Output of a DFT surrogate for possibly hypothetical materials (not simulated directly):

ML-r2SCAN+rVV10 with HSE06 band edges predicts that P incorporated on the Se sublattice in ordered Sn0.75Ge0.25Se in Pm, No. 6 (remark: further charges may be stable) has an E(0/-1) - E_VBM of 0.00 eV.
ML-DD-RSH-CAM gives Be incorporated on the Al sublattice in ordered In0.75Al0.25Sb in P-43m, No. 215 (remark: further charges may be stable) an E(0/-1) - E_VBM of 0.00 eV.
ML-HSE06 predicts that O on the La site in BaLa2AlO4N in I4/mcm, No. 140 (remark: further charges may be stable) has an E(0/-1) - E_VBM of 0.87 eV.
ML-HSE06 predicts that interstitial H in Ca3CdO4 in R-3m (remark: further charges may be stable) has an E(0/-1) - E_VBM of 3.76 eV.
ML-HSE06 predicts that N incorporated on the Se sublattice in strontium monoselenide in Fm-3m, No. 225 (remark: further charges may be stable) has an E(0/-1) - E_VBM of 1.48 eV.
ML-HSE06 predicts that a Sc monovacancy in K3Sc2UTe6 in C2/m, No. 12 (remark: further charges may be stable) has an E(0/-1) - E_VBM of 0.38 eV.
ML-HSE06 predicts that Mo on As's site in InAsS4 in I-4 (remark: further charges may be stable) has an E(0/-1) - E_VBM of 2.34 eV.
ML-r2SCAN+rVV10 with HSE06 band edges predicts that W incorporated on the Ta sublattice in Ag3TaS4 in P-43m, No. 215 (remark: further charges may be stable) has an E(0/-1) - E_VBM of 2.44 eV.
ML-r2SCAN with HSE06 band edges gives N incorporated on the O sublattice in Ca3ZnTiO6 in R-3c, No. 167 (remark: further charges may be stable) an E(0/-1) - E_VBM of 1.66 eV.
ML-r2SCAN+rVV10 with HSE06 band edges predicts that a Te monovacancy in Sr3ZnTe4 in P-43m, No. 215 (remark: further charges may be stable) has an E(0/-1) - E_VBM of 2.35 eV.
ML-r2SCAN+rVV10 with HSE06 band edges predicts that K incorporated on the Cr sublattice in Zn3Al2Cr12Se24 in I-4m2, No. 119 (remark: further charges may be stable) has an E(0/-1) - E_VBM of 0.48 eV.
ML-r2SCAN+rVV10 with HSE06 band edges predicts that As on S's site in CsSCN in Pnma (remark: further charges may be stable) has an E(0/-1) - E_VBM of 2.67 eV.
ML-DD-RSH-CAM gives N on S's site in SiS2 in I-42d (remark: further charges may be stable) an E(0/-1) - E_VBM of 1.49 eV.
ML-HSE06 gives a Dy monovacancy in half-Heusler DyNiSb (remark: further charges may be stable; 4f levels left out) an E(0/-1) - E_VBM of 0.12 eV.
ML-r2SCAN with HSE06 band edges gives Al incorporated on the Ge sublattice in CuGePS in R3m, No. 160 (remark: further charges may be stable) an E(0/-1) - E_VBM of 0.05 eV.
ML-HSE06 predicts that Zr incorporated on the Y sublattice in YSbSe3 in P2_1/m, No. 11 (remark: further charges may be stable) has an E(0/-1) - E_VBM of 1.35 eV.
ML-HSE06 predicts that a S monovacancy in BaGeSnS4 in P2_1/m, No. 11 (remark: further charges may be stable) has an E(0/-1) - E_VBM of 2.21 eV.
ML-r2SCAN with HSE06 band edges gives Sb on O's site in GeO2 in P42/mnm (remark: further charges may be stable) an E(0/-1) - E_VBM of 3.07 eV.
ML-r2SCAN with HSE06 band edges gives Al incorporated on the Rb sublattice in RbAsP2O8 in P-3, No. 147 (remark: further charges may be stable) an E(0/-1) - E_VBM of 4.27 eV.
ML-HSE06 predicts that Ge incorporated on the P sublattice in zinc tetraphosphide in P4_12_12, No. 92 (remark: further charges may be stable) has an E(0/-1) - E_VBM of 0.03 eV.
ML-DD-RSH-CAM gives As incorporated on the S sublattice in NaZn2InS4 in I-42m, No. 121 (remark: further charges may be stable) an E(0/-1) - E_VBM of 2.10 eV.
ML-HSE06 predicts that a Se monovacancy in AgIn3As2Se2 in P-4m2, No. 115 (remark: further charges may be stable) has an E(0/-1) - E_VBM of 0.62 eV.
ML-HSE06 gives N incorporated on the O sublattice in orthorhombic aluminium tungstate (remark: further charges may be stable) an E(0/-1) - E_VBM of 2.66 eV.
ML-HSE06 predicts that Y on Ce's site in KLiCeO3 in P21/m (remark: further charges may be stable) has an E(0/-1) - E_VBM of 1.10 eV.
ML-r2SCAN with HSE06 band edges predicts that Li incorporated on the Mg sublattice in ordered Mg0.75Zn0.25O in P4/mmm, No. 123 (remark: further charges may be stable) has an E(0/-1) - E_VBM of 0.57 eV.
ML-r2SCAN with HSE06 band edges predicts that a F monovacancy in lithium hexafluoroantimonate(V) in R-3, No. 148 (remark: further charges may be stable) has an E(0/-1) - E_VBM of 5.76 eV.
ML-HSE06 gives Br incorporated on the Te sublattice in ordered SiTe1.5S0.5 in Cm, No. 8 (remark: further charges may be stable) an E(0/-1) - E_VBM of 1.36 eV.
ML-HSE06 predicts that Te on Mg's site in Mg2TeS in I-42d (remark: further charges may be stable) has an E(0/-1) - E_VBM of 2.25 eV.
ML-r2SCAN with HSE06 band edges predicts that N incorporated on the Se sublattice in scandium sesquiselenide in C2/m, No. 12 (remark: further charges may be stable) has an E(0/-1) - E_VBM of 0.00 eV.
ML-HSE06 gives Cu vacancy in LiCu3TiTe4 in P-43m (remark: further charges may be stable) an E(0/-1) - E_VBM of 0.05 eV.
ML-r2SCAN with HSE06 band edges gives Y incorporated on the Zn sublattice in Zn3BeSe4 in I-42m, No. 121 (remark: further charges may be stable) an E(0/-1) - E_VBM of 2.90 eV.